Surrogate-model predictions

| compound | functional | remark | work of separation [J/m²] |
|---|---|---|---|
| tetragonal TeO2(110) covered by cubic Co2MnSi(111) | estimated r²SCAN+rVV10 | this method failed a lab check: work of separation | 2.38 |
| F-43m InP(110) on P4/nmm PbClF(001) | estimated r²SCAN+rVV10 | - | 0.4 |
| Pmn21 Cu2MgSiS4(010) on Pnma Cd2GeAs4(100) | estimated r²SCAN+rVV10 | - | 0.61 |
| orthorhombic FeB(210) covered by β-W(100) | estimated r²SCAN+rVV10 | - | 4.68 |
| Pm-3m HoRh(111) on Pnma IrSi(101) | estimated r²SCAN+rVV10 | - | 3.6 |
| tetragonal NbAs(001) covered by cubic LuPd(110) | estimated r²SCAN+rVV10 | - | 3.23 |
| TiO2(101) [I4_1/amd] covered by tetragonal Hf5Te4(100) | estimated r²SCAN+rVV10 | this method failed a lab check: work of separation | 1.05 |
| cubic NiAl(110) covered by cubic TiRu(100) | estimated r²SCAN+rVV10 | - | 3.84 |
| tetragonal ZrO2(001) covered by orthorhombic CaZrO3(010) | estimated r²SCAN+rVV10 | - | 1.81 |
| Ce(111) on HfO2(210) (polar orthorhombic hafnia structure) | estimated r²SCAN+rVV10 | this method failed a lab check: a work of adhesion's change between two substrates | 1.95 |
| Fm-3m Ba2MgWO6(110) on P4/nmm LaOF(100) | estimated r²SCAN+rVV10 | - | 0.95 |
| trigonal SiTe2(0001) covered by bcc Nb(111) | estimated r²SCAN+rVV10 | - | 3.26 |
| orthorhombic ZrPtGe(101) covered by tetragonal TiGa3(112) | estimated r²SCAN+rVV10 | - | 2.78 |
| orthorhombic perovskite NaMgF3(001) covered by L10 NbIr(100) | estimated r²SCAN+rVV10 | this method failed a lab check: work of separation | 1.11 |
| tetragonal Ir3Si(110) covered by C15 MgCu2(100) | estimated r²SCAN+rVV10 | - | 3.99 |
| trigonal GeO2(10-10) covered by trigonal Sc2C(0001) | estimated r²SCAN+rVV10 | this method failed a lab check: work of separation | 4.57 |
| fcc Cu(100) covered by orthorhombic PtGe2(110) | estimated r²SCAN+rVV10 | - | 2.28 |
| rhombohedral NaRhO2(10-14) covered by stannite Cu2CdSnTe4(001) | estimated r²SCAN+rVV10 | - | 0.83 |
| cubic DyH2(110) covered by orthorhombic CaAg(010) | estimated r²SCAN+rVV10 | - | 1.05 |
| I4/mmm TiAl3(101) on Cmcm YGe3(010) | estimated r²SCAN+rVV10 | - | 2.98 |
| orthorhombic LaRh(010) covered by cubic RuAl(100) | estimated r²SCAN+rVV10 | - | 3.21 |
| Ga(010) on GeO2(0001) (quartz structure) | estimated r²SCAN+rVV10 | this method failed a lab check: a work of adhesion's change between two substrates | 0.3 |
| orthorhombic CaSO4(001) covered by orthorhombic CoB(001) | estimated r²SCAN+rVV10 | this method failed a lab check: work of separation | 0.55 |
| monoclinic LaTaO4(100) covered by cubic TlBr(110) | estimated r²SCAN+rVV10 | - | 0.9 |